{"formula": "tetragonal TlLiCl4", "sg": "I4/mcm, no. 140", "xc": "ML-r²SCAN+rVV10", "isotope-pure κ_ph at T = 300 K, averaged over directions (BTE, r2SCAN) [W/mK]": 0.73}
{"formula": "trigonal GaSiP", "sg": "P3m1, no. 156", "case": "temperature: 300", "xc": "ML-r2SCAN", "isotope-pure κ_ph at T = 300 K, averaged over directions (BTE, r2SCAN) [W/mK]": 71}
{"formula": "monoclinic MoMnBa2O6", "sg": "P2_1/c, no. 14", "case": "temperature: 300 K", "xc": "ML-r²SCAN+U", "lattice thermal conductivity κ_pure of isotopically pure material [W/mK]": 2.11}
{"formula": "tetragonal Hg2CdMg2S5", "sg": "I-4m2, no. 119", "case": "temperature: 300 K", "xc": "ML-r2SCAN", "lattice thermal conductivity κ_pure of isotopically pure material [W/mK]": 1.48}
{"formula": "orthorhombic LaB2O4F", "sg": "P2_12_12_1, no. 19", "xc": "ML-r²SCAN+rVV10", "isotope-pure κ_ph at T = 300 K, averaged over directions (BTE, r2SCAN) [W/mK]": 2.37}
{"formula": "trigonal WZn3O5", "sg": "P3, no. 143", "case": "temperature: 300 K", "xc": "ML-r2SCAN", "lattice thermal conductivity κ_pure of isotopically pure material [W/mK]": 1.72}
{"formula": "monoclinic YEu2La3F18", "sg": "C2/m, no. 12", "case": "temperature: 300 K", "xc": "ML-r2SCAN", "lattice thermal conductivity κ_pure of isotopically pure material [W/mK]": 1.85}
{"formula": "Mg2Al4Si5O18", "sg": "Cccm", "xc": "ML-r2SCAN", "isotope-pure κ_ph at T = 300 K, averaged over directions (BTE, r2SCAN) [W/mK]": 7.4}